# Estimates from a network trained on simulations for known or invented materials (not first-principles results)

compound, space group, functional, density of states at the Fermi level [per eV per atom]
HfZn4P4, "P-3m1, no. 164", ML-r2SCAN meta-GGA, 0.10